# Learned estimates of DFT results (not calculations)

| compound | theory | remark | conduction-band edge of ZnS0.125Se0.875 above that of Hg0.1875Mg0.8125S [eV] |
|---|---|---|---|
| HgMgS (18.75% Hg)/ZnSSe (87.5% Se), (001) orientation, at the in-plane lattice constant of Hg0.125Mg0.875S | ML-HSE06 with spin–orbit coupling | this method failed a lab check | 0.3 |